- triclinic CrMg(SO₄)₂ (P1̄, no. 2): ML-r2SCAN+U ZPVE 95 meV per atom
- orthorhombic Na₂Ag₄SbAsS₈ (I222, no. 23): ML-r2SCAN ZPVE 31 meV per atom
- orthorhombic Sr₂Cl₇Br (Immm, no. 71): ML-r2SCAN ZPVE 27 meV per atom
- orthorhombic Na₂Zn(CO₃)₂ (Fdd2, no. 43): ML-r2SCAN ZPVE 95 meV per atom
- MgAl2SiP4 (R32): ML-r2SCAN ZPVE 55 meV per atom
- NiZrO3 (R-3): ML-r2SCAN+U ZPVE 65 meV per atom
- rhombohedral ScRhO₃ (R3c, no. 161): ML-r2SCAN ZPVE 71 meV per atom
- Al2CuO6 (P42/mnm): ML-r2SCAN+U ZPVE 83 meV per atom
- monoclinic Cd₂Hf₃O₈ (C2/m, no. 12): ML-r2SCAN ZPVE 60 meV per atom
- tetragonal SrCoO₂ (P4/nmm, no. 129): ML-r2SCAN+U ZPVE 50 meV per atom
- monoclinic Rb₂NaAl₆F₂₁ (C2, no. 5): ML-r2SCAN ZPVE 64 meV per atom
- monoclinic LiCuPSe₃ (Cc, no. 9): ML-r2SCAN ZPVE 35 meV per atom
- orthorhombic Sr₃MgTe₄ (Cmmm, no. 65): ML-r2SCAN+rVV10 ZPVE 19 meV per atom
- orthorhombic BaCaBi₄O₈ (Pmc2₁, no. 26): ML-r2SCAN ZPVE 46 meV per atom
- MgSbInO4 (P4122): ML-r2SCAN+U ZPVE 61 meV per atom
- monoclinic HgZn₁₅O₁₆ (Cm, no. 8): ML-r2SCAN ZPVE 57 meV per atom